# Values estimated by a neural network for real and hypothetical materials (not calculations)

monoclinic SnGaF7 (tin gallium fluoride) [C2/m] | ML-DFT (r2SCAN) | electronic part of the relative permittivity at the r²SCAN level 2.27
orthorhombic Ca3(BO3)2 [Pnnm] | ML-r²SCANh | ε_∞ 2.81
orthorhombic HoAuO3 (holmium gold oxide) [Pnma] | ML-hybrid DFT (HSE06) | ε_∞ 5.06
double perovskite NaCa2IO6 | ML-DFT (r2SCAN) | electronic part of the relative permittivity at the r²SCAN level 3.18
tetragonal Tl2MgSnTe4 (thallium magnesium tin telluride) [I-42m] | ML-r²SCAN and r²SCAN+rVV10 | ε_∞ 10.5
triclinic Cd2ZnF6 (cadmium zinc fluoride) [P1] | ML-DFT (r2SCAN) | electronic part of the relative permittivity at the r²SCAN level 2.55
tetragonal Na2CaUS4 (sodium calcium uranium sulfide) [I-4m2] | ML-DFT (r2SCAN) | electronic part of the relative permittivity at the r²SCAN level 5.21
orthorhombic Sc2ZrS5 (scandium zirconium sulfide) [Pnma] | ML-hybrid DFT (HSE06) | ε_∞ 8.6
orthorhombic Y3BiSe6 (yttrium bismuth selenide) [Pnnm] | ML-DFT (r2SCAN) | electronic part of the relative permittivity at the r²SCAN level 9.7
Tl18SnPo7I48 [P-3c1] | ML-hybrid DFT (HSE06) | ε_∞ 6.11
monoclinic GaPSe2S2 [C2] | ML-DFT (r2SCAN) | electronic part of the relative permittivity at the r²SCAN level 5.94
orthorhombic Mg2CaSeS2 [Cmc21] | ML-DFT (r2SCAN) | ε_∞ 4.10
rhombohedral CaPtTeSe [R3m] | ML-HSE06+D3 | ε_∞ 9.0
monoclinic MgAl2GeN4 [Pc] | ML-DFT (r2SCAN) | electronic part of the relative permittivity at the r²SCAN level 4.41
rhombohedral Ni7CaPd2O12 (nickel calcium palladium oxide) [R32] | ML-DFT (r2SCAN) | ε_∞ 6.88
NiSeO2 [C2] | ML-HSE06, on the structure from r²SCAN+U | ε_∞ 4.33